Surrogate-model predictions

ML-predicted HSE06 run on CuAu-I ordered InGaAs2 (space group P-4m2), complex of a Ge_In substitution and S in place of one As atom, an ordered alloy finished: complex binding energy, Ge_In(+1) + S_As(+1) → Ge_In–S_As(+2) = -0.56 eV
surrogate r2SCAN run on hexagonal La2O3, C_O–V_O complex with charge -2 finished: hopping barrier for long-range diffusion = 2.35 eV
ML-predicted HSE06 run on cubic Y2O3 (space group Ia-3), silicon substituting for yttrium beside gallium substituting for oxygen (remark: shallow levels aren't counted) finished: +4/+2 ionization level above the VBM = 2.47 eV
ML-estimated HSE06 run on wurtzite AlN (space group P63mc), Te substituting for N and a single Zn atom replacing Al side by side finished: complex binding energy, Te_N(+1) + Zn_Al(0) → Te_N–Zn_Al(+1) = 1.73 eV
ML-HSE06 run on HfZrO4 (space group Pc), complex of La occupying one Zr site and Lu at a site normally held by Zr at nearest-neighbour separation, an ordered alloy (remark: shallow levels aren't counted) finished: +1/0 ionization level above the VBM = 0.61 eV
estimated HSE06 run on monoclinic HfO2, substitutional tungsten on the hafnium sublattice paired with a sodium interstitial (remark: shallow levels aren't counted) finished: +1/0 transition level relative to the CBM (downward) = 1.17 eV
estimated HSE06 run on α-Al2O3 (space group R-3c), interstitial O atom immediately neighbouring the C_O substitutional defect (remark: shallow levels aren't counted) finished: transition level above valence band (+1/0) = 3.27 eV
estimated HSE06 run on wurtzite GaN (space group P63mc), complex of a Cu_i interstitial and an extra, interstitial potassium atom finished: energy gain upon Cu_i(-1) + K_i(+1) → Cu_i–K_i(0) = 0.91 eV
estimated HSE06 run on β-Si3N4, Ge on Si's site next to La on Si's site finished: binding energy, neutral complex from neutral partners = 0.12 eV
estimated HSE06 run on zinc-blende GaAs, 1NN complex of B on the Ga sublattice with the S-on-As substitution finished: binding energy (Fermi level at the valence band's top) = -0.27 eV
surrogate HSE06 run on cubic BN, Li_i-Na_i complex finished: reaction energy gain for Li_i(-1) + Na_i(+1) → Li_i–Na_i(0) = 2.14 eV
surrogate HSE06 run on monoclinic ZrO2, Ag occupying one Zr site and the Ge_Zr substitutional defect on neighbouring sites finished: binding energy associated with Ag_Zr(0) + Ge_Zr(0) → Ag_Zr–Ge_Zr(0) = 0.67 eV